This document contains no calculations or measurements, only machine-learned estimates of what each named method would give. Some random noise has been added.

Our ML-r2SCAN estimate of the relaxed film-substrate work of separation for a layer of palladium(001) on a substrate of yttrium orthosilicate (-111) (X2 oxyorthosilicate type) with C impurities at 4.0e14 cm⁻² sandwiched between them (remark: not checked against measurements) is about 0.8 J/m².
Within the ML-HSE06 approximation, the binding energy for neutral defects (positive if bound) for an O dopant on a P site adjacent to an Al interstitial defect in InP takes the value 1.3 eV.
In the ML-HSE06 description of the hydrogen–platinum complex (H_O–Pt_N) in sinoite (disilicon dinitride oxide), the binding energy (positive means attraction) for neutral defects is 0.6 eV.
If ML-r2SCAN is used for zirconium nitride (001) (rock salt type) covered first with 1.3e15 N atoms per square centimetre and then with tungsten(110) (remark: not checked against measurements), the resulting work of separation (relaxed separated slabs minus the joined interface, per unit area, with the impurity on its preferred side) is 2.6 J/m².
The ML-HSE06 value of the pair binding energy (energy of the isolated neutral defects minus that of the neutral pair) for the first-neighbour pair formed by one Si atom in place of a host W atom and N at a site normally held by Se in tungsten diselenide monolayer is about 0.90 eV.
Our ML-r2SCAN estimate of the interfacial segregation energy (energy at the preferred interface site, taking the semiconductor interior as zero) for N at an interstitial site placed at the zinc (hcp)-on-silicon(111) interface (remark: an idealized interface) is -0.8 eV.
The ML-r²SCAN+rVV10 prediction for the relaxed interfacial work of separation of the gold(111)/niobium disilicide (11-21) (C40 type) junction incorporating Zr at 0.94 monolayer coverage (remark: this method has passed no lab check, and failed one on pairs that react) is 4.05 J/m².
What does ML-HSE06 give for the binding energy (positive if bound) for neutral pair from neutral constituents of a lanthanum substitutional on germanium complexed with the sodium interstitial in zinc-blende Si0.5Ge0.5 (an ordered alloy)? 1.9 eV.
This section concerns the rhodium(111)-on-molybdenum mononitride (10-11) (δ-MoN type) interface carrying Zr at an areal density of 11.6 nm^-2 (remark: this method has passed no lab check, and failed one on pairs that react), whose relaxed film-substrate work of separation in ML-r²SCAN+rVV10 is 4.7 J/m².
This section concerns V_{Zn}-Mo_{Zn} in wurtzite ZnO (P63mc), whose E_bind (neutral pair from neutral constituents, energy cost of separating the pair) in ML-HSE06 is 4.2 eV.
Entry for a complex of a silver substitutional and interstitial carbon in diamond cubic Si (Fd-3m): ML-HSE06 binding energy (positive if they attract) (between neutral defects) = about 1.98 eV.
